Machine-learning estimates for known or invented materials (not first-principles results)

Compound & Symmetry & Theory & Effective hole mass for density of states calculations [m_0] \\
\hline
C16H18N2Zn & P-1 & ML-r2SCAN+rVV10 & 6.9 \\
Sm2GeO4Te & Pbcm & ML-r²SCAN & 2.41 \\
KRb7Mg2Zn6Br24 & P-6m2 & ML-r²SCAN & 5.0 \\
MnCrB2F10 & P4/mcc & ML-r2SCAN+U+rVV10 & 13.6 \\
BaNiCl3F13 & P-1 & ML-r²SCAN & 12.9 \\
Pb3Al3SbSi2O14 & P321 & ML-r²SCAN & 3.08 \\
chlorapatite (Ca5(PO4)3Cl) & P63/m & ML-r²SCAN & 6.7 \\
defect chalcopyrite HgAl2S4 & - & ML-r2SCAN+rVV10 & 5.7 \\
Rb2KGdI6 & P-4m2 & ML-r2SCAN+rVV10 & 3.77 \\
Ti5CoRe3O16 & P-3 & ML-r2SCAN+U & 6.6 \\
NaGeI3 & R3c & ML-r2SCAN+rVV10 & 0.46 \\
Rb4ScCe3S8 & R-3m & ML-r2SCAN+rVV10 & 23.7 \\
Ba4Zn3Cu2O9 & P6/mcc & ML-r²SCAN & 6.8 \\
CsSc2Ag3Te5 & Cmcm & ML-r2SCAN+rVV10 & 0.49 \\
NaTlF4 & P3121 & ML-r²SCAN & 14.4 \\
YTaTl3CuP2S9 & I212121 & ML-r2SCAN+rVV10 & 4.1 \\